compound; symmetry; system; method; remark; result
hexagonal La6Zn3Ag4Pd3; P-6c2, No. 188; -; ML-r²SCAN; -; room-temperature resistivity 89 uOhm cm
AuIn2(111)/single-layer Bi2Te3; -; -; ML-r2SCAN+rVV10 with HSE06 band edges; this method failed a lab check; Schottky barrier height for electrons -0.75 eV
orthorhombic C13H14N2O6; Fddd, No. 70; at 300 K; ML-r²SCAN; -; lattice thermal conductivity κl in the absence of isotopic disorder 1.48 W m⁻¹ K⁻¹
Imm2 Cu2SnTe3(010) on P63/mmc Ru(0001); -; -; ML-r2SCAN+rVV10; this method failed a lab check; work of separation (WoS) 2.16 J/m²
amorphous iron-hafnium-silicon-boron (69 at.% Fe, 19 at.% Hf, 6 at.% Si and 6 at.% B); -; -; ML-r²SCAN; "a learned potential made the glass; the modulus is about 15% above a fully relaxed glass's"; modulus of elasticity 135 GPa
orthorhombic Ca2Rh2CuSi3; Amm2, No. 38; -; ML-r²SCAN; -; E_f -0.77 eV per atom
rhombohedral Li2P2S6; R-3, No. 148; -; ML-HSE; -; ε_inf 4.74
amorphous Na50.9Al13.5O15.3N20.3; -; -; ML-r2SCAN with HSE06's shift; "a learned potential made the glass; this method failed a lab check"; predicted Tauc band gap 2.38 eV
tetragonal NdZnAsO; P4/nmm, No. 129; -; ML-r²SCAN; -; G 40.3 GPa
interface of Al0.9375Ga0.0625As0.1875Sb0.8125 with In0.6875Al0.0625Ga0.25As on InP(110); -; -; ML-HSE06 + SOC; this method failed a lab check; valence band discontinuity ΔEv (positive if higher in Al0.9375Ga0.0625As0.1875Sb0.8125) 0.34 eV
NaCuReCl6; P21; -; ML-r2SCAN+rVV10; -; predicted band gap 1.16 eV
monoclinic BaZrSi3O9; C2/c, No. 15; -; ML-r2SCAN+rVV10, averaged at 300 K; -; direction-averaged hole mass 4.2 m0
rhombohedral Ca3TiNb3N8; R-3m, No. 166; Va(N)^{0}, N-rich; ML-r²SCAN; -; formation enthalpy 2.09 eV
Pt5Ga3 on AlAs(001); -; -; ML-r2SCAN with HSE06 band edges; this method failed a lab check; Schottky barrier height for electrons 0.94 eV
zero-dimensional perovskite Cs4SnBr6; -; -; ML-r2SCAN+rVV10; without LO-TO splitting; highest phonon wavenumber at q = 0 (without LO–TO splitting) 138 cm-1
tetragonal Cs4CuZn3F12; P-4b2, No. 117; -; ML-r²SCAN; -; hole mass 6.3 m0
monoclinic Ba2BiSbO6; -; I(O); ML-DD-RSH-CAM; further charges may be stable; (+/0) charge transition level above the VBM 3.11 eV
Li2Cd5TiSe8; P-4; (121) surface; ML-r²SCAN; -; surface energy 0.40 J/m²
Na3NbO7; C2/m; Nb and Na on each other's sites, charge: 0; ML-r²SCAN; -; defect formation energy E_form of a closely spaced antisite pair 3.56 eV
Ni2In-type SrH2; -; Va(H); ML-r2SCAN with HSE06 band edges; further charges may be stable; (0/−) charge transition level above the VBM 2.98 eV
tetragonal Na8Tb7SmO16; I-4m2, No. 119; -; ML-r²SCAN; without LO-TO splitting; highest phonon wavenumber at q = 0 (without LO–TO splitting) 555 cm-1
tetragonal SrGa2Ca2; P4/nmm, No. 129; (110) surface; ML-r²SCAN; -; surface energy 0.62 J/m²
Ta2Ni/CdSe(000-1) interface; -; -; ML-r2SCAN with HSE06 band edges; this method failed a lab check; Schottky barrier height for electrons 0.20 eV
Al4MgSe; C2/c; Mg and Al on each other's sites, charge: 0; ML-r²SCAN; -; defect formation energy E_form of a closely spaced antisite pair 0.34 eV
Li2USe3; C2/m; -; ML-r2SCAN+D4; -; E_f -1.52 eV per atom
Cmcm LaRh(010) on Pnma Sb2S3(100); -; -; ML-r2SCAN+rVV10 with HSE06 band edges; this method failed a lab check; Schottky barrier height for electrons 0.50 eV
LaHf/a-ZrO2; -; -; ML-r²SCAN; "a learned potential made the glass; this method failed a lab check"; effective work function 3.58 eV
amorphous GeTe3; -; -; an ML model of a learned potential; -; ρ 5.33 g/cc
Mo2N(101) [I41/amd]/BeSe(110) [F-43m]; -; -; ML-r2SCAN+rVV10; this method failed a lab check; work of separation (WoS) 1.97 J/m²
Cu2As/ZnO(0001) interface; -; -; ML-r2SCAN with HSE06 band edges; this method failed a lab check; Schottky barrier height for electrons -0.12 eV
amorphous silicon-antimony-sulfur (74 at.% Si, 17 at.% Sb and 9 at.% S); -; -; ML-r2SCAN+D3; a learned potential made the glass; formation energy per atom -0.19 eV per atom
LiBaSb; Pnma; -; ML-r²SCAN; -; hole mass 0.38 m0